# Predictions of a model fitted to DFT for materials that may not exist (not calculations)

Ba2MoCuN (space group P4/mmm) | ML-r²SCAN | transverse sound velocity 2.20 km/s
Mg3HfAu2Ag3 (space group P-62m) | ML-r²SCAN | transverse sound velocity 1.85 km/s
NiGeV4O12 (space group P63/mmc, #194) | ML-r2SCAN+U | transverse sound velocity 3.33 km/s
Zr2Fe2RePd2 (space group P21, #4) | ML-r²SCAN | transverse sound velocity 2.39 km/s
Li2VO3 (space group C2/m, #12) | ML-r2SCAN+U | transverse sound velocity 4.78 km/s
La3Zr16FeP19 (space group C2/m, #12) | ML-r²SCAN | transverse sound velocity 3.65 km/s
Hf2In (space group Pnma, #62) | ML-r²SCAN | transverse sound velocity 2.03 km/s
Na2TaNbO6 (space group P4mm, #99) | ML-r²SCAN | transverse sound velocity 3.64 km/s